Estimates, from a fitted model

For each compound: ML-estimated energy gap [eV]; ML-estimated T_m [K]; ML-estimated formation enthalpy [eV/atom]
Tm4Sn(SeS)4: 1.51, 1552, -1.79
La2MnSnO6: 2.47, 1971, -2.94
Ba5(InSe4)2: 2.33, 1481, -1.81
BaYGe4N7: 3.46, 1896, -0.69
LiLaSe2: 2.56, 1604, -1.95
Ag10P4S13Zn2: 2.45, 1008, -0.35
BaCdSiS4: 3.74, 1387, -1.38
Cs1.8Rb0.2TeSe2: 1.33, 771, -0.96